Q: What does ML-r²SCAN give for amorphous Zn59Ga26Si15 oxide (remark: a learned potential made the glass)?
A: The static dielectric constant is 10.7.